Estimates for ideal, clean interfaces

When cubic ZnS(111)B deposited on trigonal Mg$_{3}$Sb$_{2}$(0001) is calculated with estimated r²SCAN+rVV10, the separation work is 1.21 J m-2.
We ran estimated r²SCAN+rVV10 on TaN(10$\bar{1}$0) (P$\bar{6}$2m) deposited on NaCl-type LiI(100) (remark: this method failed a lab check: work of separation) and found that its separation work is 1.21 J m-2.
When cubic TbHg(100) deposited on A15 Nb$_{3}$Au(100) is calculated with estimated r²SCAN+rVV10, the separation work is 3.41 J m-2.
We ran estimated r²SCAN+rVV10 on cubic NaCl(100) deposited on tetragonal RbAgO(110) and found that its separation work is 0.29 J m-2.
When tetragonal MoO$_{2}$(100) deposited on B2 ThTe(111) is calculated with estimated r²SCAN+rVV10, the separation work is 3.05 J m-2.
We ran estimated r²SCAN+rVV10 on the Ta$_{2}$C(01$\bar{1}$1)/TiAl(101) interface (remark: this method has passed no lab check, and failed one on pairs that react) and found that its ideal work of separation (W$_{sep}$) is 3.86 J m-2.
We ran estimated r²SCAN+rVV10 on cubic TmAu(111) deposited on rhombohedral MoS$_{2}$(0001) (remark: this method failed a lab check: work of separation) and found that its separation work is 1.52 J m-2.
When B2 LiTl(110) deposited on cubic GaAs(100) is calculated with estimated r²SCAN+rVV10 (remark: this method failed a lab check: work of separation), the separation work is 1.04 J m-2.
We ran estimated r²SCAN+rVV10 on hexagonal Nb$_{3}$Te$_{4}$(10$\bar{1}$0) deposited on cubic antiperovskite K$_{3}$OI(100) (remark: this method failed a lab check: work of separation) and found that its separation work is 1.25 J m-2.
When orthorhombic Cu$_{3}$Sn(001) deposited on orthorhombic PdGe(111) is calculated with estimated r²SCAN+rVV10, the separation work is 2.09 J m-2.
When cubic Ir$_{3}$Ge$_{7}$(110) deposited on face-centered cubic Rh(110) is calculated with estimated r²SCAN+rVV10, the separation work is 4.36 J m-2.
When orthorhombic ScSi(111) deposited on orthorhombic GaO$_{2}$H(100) is calculated with estimated r²SCAN+rVV10 (remark: this method failed a lab check: work of separation), the separation work is 0.83 J m-2.
When hexagonal YSi$_{2}$(10$\bar{1}$0) deposited on cubic MgAl$_{2}$O$_{4}$(110) is calculated with estimated r²SCAN+rVV10 (remark: this method failed a lab check: work of separation), the separation work is 0.96 J m-2.
We ran estimated r²SCAN+rVV10 on orthorhombic Pd$_{3}$B(010) deposited on orthorhombic BeSiN$_{2}$(100) (remark: this method failed a lab check: work of separation) and found that its separation work is 2.49 J m-2.
When orthorhombic Rh$_{2}$O$_{3}$(100) deposited on matlockite-type CaHBr(001) is calculated with estimated r²SCAN+rVV10, the separation work is 0.85 J m-2.
When orthorhombic SrSnO$_{3}$(001) deposited on Nowotny–Juza LiZnP(110) is calculated with estimated r²SCAN+rVV10, the separation work is 1.51 J m-2.